# Estimates from a network trained on simulations for real and hypothetical materials (not calculations)

When a film of cubic Ba2MgWO6(110) on tetragonal OsAl2(101), lattice match 2 is calculated with ML-r2SCAN+rVV10 (remark: this method failed a lab check), the work of interfacial separation is 1.69 J/m².
When amorphous La47Ta31Pb22 oxide is calculated with ML-DFT (r2SCAN) (remark: a learned potential made the glass), the static k value is 22.7.
When PbCaBr4 (C2/m, monoclinic) is calculated with ML-r2SCAN+rVV10, the ΔHf is -1.66 eV per atom.
When Lu2Sr2O5 (P-3m1, trigonal) is calculated with ML-PBEsol+U (remark: without LO-TO splitting), the highest Γ-point phonon frequency is 594 1/cm.
When Au2BaGeTe4 (I222, orthorhombic) is calculated with ML-r2SCAN+rVV10, the bulk modulus B0 is 26.3 GPa.
We ran ML-DFT (r2SCAN) on a-La–Si–Sc–Y–O–N (21.86 at.% La, 15.22 at.% Si, 1.56 at.% Sc, 0.39 at.% Y, 50.61 at.% O and 10.37 at.% N) (remark: a learned potential made the glass) and found that its formation energy per atom is -3.10 eV per atom.
We ran an ML model of a dielectric-dependent hybrid + spin-orbit coupling on LaAlO3/NaTaO3 on LaScO3(001) (remark: this method failed a lab check) and found that its VBO (LaAlO3 relative to NaTaO3) is 0.14 eV.
We ran ML-DFT (r2SCAN) on Sc2MoC2Se (F222) and found that its estimated energy gap is 0.00 eV.
When GdTlSe2 (R-3m, rhombohedral) is calculated with ML-r2SCAN+rVV10, the shear elastic modulus is 25.9 GPa.
When IrMnIn2 (P4/mmm, tetragonal) is calculated with ML-DFT (r2SCAN), the estimated energy gap is 0.00 eV.
We ran ML-r2SCAN+rVV10 on amorphous Zn35Ga31As18Si16 oxide (remark: a learned potential made the glass) and found that its formation energy per atom is -1.99 eV per atom.
We ran ML-r2SCAN with hybrid band edges on a-Nb0.9Dy0.1O1.75N0.44/monolayer MoSe2 (remark: a learned potential made the glass; this method failed a lab check; 4f levels left out) and found that its electron injection barrier is -0.13 eV.